Predictions of a model fitted to DFT (not simulated directly)

With ML-r²SCAN+rVV10, we obtain for MgBi (P2$_{1}$2$_{1}$2$_{1}$) a m$_{h}$* of 0.36 mₑ.
With ML-r²SCAN+rVV10, we obtain for Ca$_{2}$PbTe$_{3}$ (P4/nmm) a m$_{h}$* of 0.262 mₑ.